Estimates for ideal, clean interfaces

ML-estimated r²SCAN+rVV10 predicts that InPS4(100) on top of CaGa4O7(100) has a work of separation per unit area of 1.1 J m⁻².